## Co (0001)–Sr-terminated SrHfO3 (010) interface
ML-r2SCAN+rVV10 with HSE06 band edges results
n-type Schottky barrier height: 2.30 eV

## CaB2C2(010) (Pmmn), from the bulk band edges
ML-DFT (r2SCAN) results
ionization energy: 1.81 eV

## non-crystalline P-doped HfO2 (1 cation % P)
ML-r2SCAN+rVV10 results
remark: a learned potential made the glass
density (d): 9.46 g/cc

## CoSnN2H12O6 (P-1)
ML-r2SCAN+rVV10 results
remark: without LO-TO splitting
highest phonon wavenumber at q = 0 (without LO–TO splitting): 3629 cm^-1

## NiZnF5 (C2/c)
ML-hybrid DFT (HSE06) results
estimated electronic band gap: 3.12 eV

## InGaF4 (C2/c)
ML-DFT (r2SCAN) results
remark: without LO-TO splitting
highest phonon wavenumber at q = 0 (without LO–TO splitting): 552 cm^-1

## Fe9Ni3Tm (C2/m)
ML-DFT (r2SCAN) results
B_0: 154 GPa

## Si0.53125Ge0.46875/Si0.34375Ge0.65625 on Ge(001)
ML-HSE06+SOC results
remark: this method failed a lab check
band offset VBM(first layer) − VBM(second layer): -0.10 eV

## Os (0001)–Ta2C (01−12) interface
ML-r2SCAN+rVV10 results
remark: this method failed a lab check
work of separation (WoS): 4.48 J m⁻²

## Hf2GdTe(110) (P4/mmm)
ML-r2SCAN+rVV10 results
WF: 3.42 eV

## monolayer α-In2Se3 (octahedral In down) supported on Re (0001)
ML-r2SCAN+rVV10 with HSE06 band edges results
remark: this method failed a lab check
n-type Schottky barrier height: -0.20 eV

## non-crystalline gallium-germanium-silicon-selenium-sulfur (19 at.% Ga, 13 at.% Ge, 16 at.% Si, 5 at.% Se and 47 at.% S)
ML-r2SCAN+D3 results
remark: a learned potential made the glass
estimated band gap excluding tail states: 1.95 eV

## monolayer GaS on TiSe2
ML-r2SCAN+rVV10 with HSE06 band edges results
remark: this method failed a lab check
n-type Schottky barrier height: 1.86 eV

## ZnGa2GeN4 (I-42m), Si on N's site
ML-r2SCAN with HSE06 band edges results
remark: further charges may be stable
ε(0/-1) − E_v: 2.16 eV

## Cs2SiSn(100) (I-42m)
ML-DFT (r2SCAN) results
surface energy: 0.19 J m⁻²

## TlSI (Pbca), at 300 K
ML-r2SCAN+rVV10 results
isotopically pure lattice thermal conductivity: 0.305 W/(m K)

## CaNi3(P2O7)2 (P21/c)
ML-hybrid DFT (HSE06) results
estimated electronic band gap: 5.50 eV

## Nb3Sc6C8 (P-31m)
ML-DFT (r2SCAN) results
heat of formation: -0.66 eV per atom

## MnAgPd2Sc4(0001) (R-3m)
ML-DFT (r2SCAN) results
surface energy: 1.36 J m⁻²

## a-Ho0.5Y0.5O1.09N0.27/GaN gate stack
ML-r2SCAN with hybrid band edges results
remark: a learned potential made the glass; this method failed a lab check; 4f levels left out
electron tunneling barrier: 1.05 eV

## RhGa/CdZnTe2 (110) contact
ML-DFT (r2SCAN) results
interfacial energy: 0.99 J m⁻²

## YSc3O6 (P21/m), Mg on Y's site
ML-r2SCAN with HSE06 band edges results
remark: further charges may be stable
ε(0/-1) − E_v: 0.71 eV

## CsVO2N5 (C2/c)
ML-hybrid DFT (HSE06) results
estimated electronic band gap: 3.07 eV

## VSi2/6H-SiC (0001) contact
ML-r2SCAN with HSE06 band edges results
remark: this method failed a lab check
n-type Schottky barrier height: 1.21 eV